| Compound | Space group | Method | Conduction spin splitting [meV] |
|---|---|---|---|
| RbAuThTe$_{3}$ | Cmcm | ML-r²SCAN+SOC | 0.0 |
| Tl$_{2}$Ag$_{2}$SeTe | Amm2 | ML-r²SCAN+SOC | 93.8 |
| TaRuAs | F-43m | ML-r²SCAN+SOC | 0.0 |
| Mg$_{3}$WO$_{6}$ | R3 | ML-r²SCAN+SOC | 34.6 |
| C$_{10}$H$_{14}$Mg$_{5}$ | P-1 | ML-r²SCAN+SOC | 0.0 |
| Na$_{2}$HgGeSe$_{4}$ | I-42m | ML-r²SCAN+SOC | 0.0 |
| BaGeIn$_{2}$S$_{6}$ | P1 | ML-r²SCAN+SOC | 0.5 |
| K3Sr2Y6Nb3O24 | P21/m | ML-r²SCAN+SOC | 0.0 |
| AlPoCl | Pnnm | ML-r²SCAN+SOC | 0.0 |
| Zn$_{2}$NbSbO$_{6}$ | Pmmn | ML-r²SCAN+SOC | 0.0 |
| KNa$_{2}$PaF$_{8}$ | I-4m2 | ML-r²SCAN+SOC | 0.9 |
| SiI$_{3}$ | R-3 | ML-r²SCAN+SOC | 0.0 |
| K4PdP2S8 | P-1 | ML-r²SCAN+SOC | 0.0 |
| KTlAl2F8 | R-3 | ML-r²SCAN+SOC | 0.0 |
| Lu$_{3}$SbSe$_{6}$ | P-1 | ML-r²SCAN+SOC | 0.0 |
| Cs3InN2 | Pmc21 | ML-r²SCAN+SOC | 0.0 |